Neural-network predictions for possibly hypothetical materials (not simulated directly)

[ML-r²SCAN] AgPdSe3 (Immm): ΔEf = -0.2 eV per atom
[ML-r²SCAN] Ca3FeGe (C2/m): ΔEf = -0.2 eV per atom
[ML-r²SCAN] Ga2Ge3In (R3m): ΔEf = 0.0 eV per atom
[ML-r²SCAN] LaLi3Mn8 (R3m): ΔEf = 0.1 eV per atom